Estimates, from a fitted model

compound | ML-estimated thermal conductivity [W/m·K]
AlSnP3: 3.68
K6Mg2HgAs2P2: 0.96
KZnLaO3: 2.02
Tl0.95Rb0.05GdS2: 1.03
Tm3NbO7: 1.04
Sr3CaSi2Se8: 0.77
Cs2Br2O4 (Pbam): 1.08
LaHo2Sb2 (I4/mmm): 8.5